Surrogate-model predictions

{"compound": "β-Ga2O3", "system": "Mn(i) diffusion, charge state +1", "method": "ML-HSE", "migration barrier [eV]": 0.34}
{"compound": "rhombohedral LaAlO3", "system": "substitutional Mo on the La site next to substitutional Ta on the Al site", "method": "surrogate HSE", "remark": "shallow levels aren't counted", "charge-state transition level (-/2-) under the CBM [eV]": 0.28}
{"compound": "MoS2", "space_group": "P63/mmc", "system": "H migration by the interstitial mechanism, bulk 2H, charge -1", "method": "ML-estimated r²SCAN", "migration barrier [eV]": 0.67}
{"compound": "cubic Y2O3", "space_group": "Ia-3", "system": "Ba on Y's site next to a vacancy of O", "method": "ML-estimated HSE", "remark": "shallow levels aren't counted", "acceptor ionization energy (0/-) [eV]": 4.66}
{"compound": "InGaZnO4", "space_group": "P2/m", "system": "Ti on In's site next to a vacancy of O, an ordered alloy", "method": "ML-estimated HSE", "binding energy (energy released on pairing) for neutral defects [eV]": -0.25}
{"compound": "zinc-blende SiGe", "system": "substitutional As on the Si site next to interstitial Cr, atomically ordered alloy", "method": "estimated HSE", "binding energy (energy released on pairing) for As(Si)^{+} + Cr(i)^{+} -> (As(Si)–Cr(i))^{2+} [eV]": -0.24}
{"compound": "anatase TiO2", "system": "substitutional Sr on the Ti site next to a Ti-site vacancy", "method": "estimated HSE", "binding energy (energy released on pairing) for Fermi energy at mid-gap [eV]": 0.86}
{"compound": "HfZrO4", "space_group": "Pc", "system": "substitutional Al on the Zr site next to substitutional Mn on the Zr site, atomically ordered alloy", "method": "ML-HSE", "binding energy (energy released on pairing) for neutral defects [eV]": 0.6}
{"compound": "ferroelectric orthorhombic HfO2", "system": "substitutional As on the O site next to substitutional Sc on the Hf site", "method": "ML-estimated HSE", "remark": "shallow levels aren't counted", "charge-state transition level (0/2-) referenced to the VBM [eV]": 2.81}
{"compound": "rock-salt TiC", "system": "V(Ti)-mediated W(Ti) diffusion", "method": "ML-r²SCAN", "migration barrier [eV]": 5.54}
{"compound": "ZnSe", "space_group": "F-43m", "system": "Hf migration by the interstitial mechanism, zinc-blende, charge +4", "method": "surrogate r²SCAN", "migration barrier [eV]": 1.76}
{"compound": "2H-WSe2", "space_group": "P63/mmc", "system": "substitutional K on the W site next to a W interstitial", "method": "ML-HSE", "binding energy (energy released on pairing) for K(W)^{3-} + W(i)^{+} -> (K(W)–W(i))^{2-} [eV]": 2.73}
{"compound": "4H-SiC", "system": "substitutional Al on the C site next to substitutional B on the Si site", "method": "ML-predicted HSE", "binding energy (energy released on pairing) for Al(C)^{0} + B(Si)^{-} -> (Al(C)–B(Si))^{-} [eV]": 1.33}
{"compound": "wurtzite GaN", "space_group": "P63mc", "system": "Sb on Ga's site next to Ta on Ga's site", "method": "ML-predicted HSE", "binding energy (energy released on pairing) for Fermi energy at the valence band edge [eV]": -1.67}
{"compound": "CaF2", "space_group": "Fm-3m", "system": "substitutional Cl on the F site next to interstitial O", "method": "ML-HSE", "binding energy (energy released on pairing) for Cl(F)^{0} + O(i)^{-} -> (Cl(F)–O(i))^{-} [eV]": 0.6}
{"compound": "GaAs", "system": "V(As)-mediated Cl(As) diffusion, charge state +1", "method": "surrogate HSE", "migration barrier [eV]": 2.51}
{"compound": "alpha-quartz SiO2", "space_group": "P3221", "system": "As on Si's site next to Sr on Si's site", "method": "ML-HSE", "remark": "shallow levels aren't counted", "charge-state transition level (-/3-) referenced to the VBM [eV]": 6.17}
{"compound": "CdTe", "system": "substitutional Cl on the Te site next to substitutional Y on the Cd site", "method": "estimated HSE", "binding energy (energy released on pairing) for Fermi energy at the conduction band edge [eV]": 0.24}
{"compound": "Si", "system": "interstitial Co next to interstitial vanadium", "method": "estimated HSE", "binding energy (energy released on pairing) for Co(i)^{0} + vanadium(i)^{0} -> (Co(i)–vanadium(i))^{0} [eV]": 0.93}
{"compound": "AlN", "system": "substitutional Fe on the Al site next to substitutional W on the Al site", "method": "ML-predicted HSE", "binding energy (energy released on pairing) for neutral defects [eV]": 1.41}
{"compound": "ZnO", "system": "substitutional Ge on the Zn site next to an O-site vacancy", "method": "ML-estimated HSE", "remark": "shallow levels aren't counted", "charge-state transition level (4+/2+) referenced to the VBM [eV]": 0.45}
{"compound": "β-Si3N4", "system": "substitutional Sr on the Si site next to interstitial Mn", "method": "ML-estimated HSE", "remark": "shallow levels aren't counted", "charge-state transition level (2+/+) referenced to the VBM [eV]": 0.78}
{"compound": "zinc-blende BAs", "system": "Mn(i) diffusion, charge state +1", "method": "ML-estimated HSE", "migration barrier [eV]": 1.96}
{"compound": "bixbyite In2O3", "system": "substitutional S on the O site next to interstitial Fe", "method": "estimated HSE", "remark": "shallow levels aren't counted", "charge-state transition level (2+/+) referenced to the VBM [eV]": 1.93}
{"compound": "zinc-blende BN", "system": "Br(i) diffusion, charge state +3", "method": "ML-estimated r²SCAN", "migration barrier [eV]": 3.56}
{"compound": "tetragonal rutile SnO2", "system": "substitutional C on the O site next to substitutional P on the Sn site", "method": "ML-estimated HSE", "remark": "shallow levels aren't counted", "charge-state transition level (5+/3+) referenced to the VBM [eV]": 1.27}
{"compound": "ZnTe", "system": "substitutional B on the Zn site next to substitutional Ge on the Zn site", "method": "estimated HSE", "binding energy (energy released on pairing) for Fermi energy at the valence band edge [eV]": -0.4}
{"compound": "rutile GeO2", "system": "Pd(i) diffusion, charge state +1", "method": "ML-estimated HSE", "migration barrier [eV]": 0.39}
{"compound": "InP", "system": "Y(i) diffusion, charge state +1", "method": "ML-predicted HSE", "migration barrier [eV]": 1.32}
{"compound": "monoclinic ZrO2", "space_group": "P21/c", "system": "substitutional Ca on the Zr site next to substitutional Mg on the Zr site", "method": "ML-predicted HSE", "binding energy (energy released on pairing) for Ca(Zr)^{2-} + Mg(Zr)^{0} -> (Ca(Zr)–Mg(Zr))^{2-} [eV]": 0.81}
{"compound": "zinc-blende GaP", "space_group": "F-43m", "system": "Sb on Ga's site next to interstitial Be", "method": "estimated HSE", "remark": "shallow levels aren't counted", "charge-state transition level (4+/2+) referenced to the VBM [eV]": 0.08}
{"compound": "diamond (C)", "system": "Al on a lattice site next to interstitial Co", "method": "estimated HSE", "binding energy (energy released on pairing) for Fermi energy at mid-gap [eV]": 1.54}